ML estimates

non-crystalline Nb59Ge29Sb12 (at.%) was studied in ML-r²SCAN+rVV10 (remark: a learned potential made the glass), where its density ρ equals 7.7 g/cm^3.
Within ML-r2SCAN, Mg5TcZn6 in Cmmm is found to have a ħω_p of 4.2 eV.
Within ML-r²SCAN with HSE06's shift, amorphous Al61Hf32Nb7 oxide (remark: a learned potential made the glass; this method failed a lab check) is found to have an estimated Tauc gap energy E_T of 4.6 eV.
Within ML-r2SCAN, a neutral vacancy on the Cr sublattice (V_Cr) in CrIr2Zn2 in I4/mmm (Cr-rich) is found to have a defect formation enthalpy ΔH_f of 1.9 eV.
a (113)-oriented PaMgPt6 surface in P4/mmm was studied in ML-RPBE, where its H adsorption energy (RPBE) equals -0.5 eV.
LaTiNbIr2 in I-4m2 was studied in ML-r2SCAN, where its ħω_p equals 3.7 eV.
HoBr2F in Cmcm was studied in ML-r²SCAN+rVV10, where its average electron effective mass equals 1.0 m₀.
Rh3Al5S12 in Ia-3d was studied in ML-r2SCAN, where its isotopically pure average lattice thermal conductivity at 300 K (r2SCAN, BTE) equals 8 W/m·K.